# ML estimates for materials that may not exist

K3RbPt2O4 in P1
functional: ML-DFT (r2SCAN)
cohesive energy with spin-orbit coupling: 3.69 eV/atom